Cu2SnTe3 (101) [Imm2]/Cu2MgSiSe4 (110) [Pmn21] interface
functional: ML-r²SCAN+rVV10 with HSE06 band edges
remark: this method failed a lab check
n-type SBH: 1.2 eV

BaAg2 (011) [Imma]/AcOBr (001) [P4/nmm] interface
functional: ML-r²SCAN+rVV10 with HSE06 band edges
remark: this method failed a lab check
n-type SBH: 0.5 eV

MnPt (001) [P4/mmm]/SiGe (110) [F-43m] interface
functional: ML-r²SCAN+rVV10 with HSE06 band edges
remark: this method failed a lab check
n-type SBH: 0.8 eV

Co2Si (101) [Pnma]/BaHfN2 (001) [P4/nmm] interface
functional: ML-r²SCAN+rVV10 with HSE06 band edges
remark: this method failed a lab check
n-type SBH: 0.8 eV

Zr (0001) [P63/mmc]/SrBi2Ta2O9 (100) [Cmc21] interface
functional: ML-r²SCAN+rVV10 with HSE06 band edges
remark: this method failed a lab check
n-type SBH: 0.7 eV

Pm-3m FeCo(110) on I-42d ZnSnP2(100)
functional: ML-r²SCAN+rVV10 with HSE06 band edges
remark: this method failed a lab check
n-type SBH: 1.1 eV

Pm-3m NbIr3(100) on Fd-3m Ge(111)
functional: ML-r²SCAN+rVV10 with HSE06 band edges
remark: this method failed a lab check
n-type SBH: 0.6 eV

Fm-3m HfN(100) on I-42d AgAlS2(101)
functional: ML-r²SCAN+rVV10 with HSE06 band edges
remark: this method failed a lab check
n-type SBH: 0.9 eV

Fm-3m Cu(110) on F-43m InP(100)
functional: ML-r²SCAN+rVV10 with HSE06 band edges
remark: this method failed a lab check
n-type SBH: 0.5 eV

NbTe4 (110) [P4/mcc]/Ba2ZrS4 (001) [I4/mmm] interface
functional: ML-r²SCAN+rVV10 with HSE06 band edges
remark: this method failed a lab check
n-type SBH: 0.2 eV

P63/mmc Os(0001) on Pna21 BeSiN2(100)
functional: ML-r²SCAN+rVV10 with HSE06 band edges
remark: this method failed a lab check
n-type SBH: 3.7 eV

Cr (100) [Im-3m]/AlGaAs2 (001) [P-4m2] [zincblende (100)] interface
functional: ML-r²SCAN+rVV10 with HSE06 band edges
remark: this method failed a lab check
n-type SBH: 1.0 eV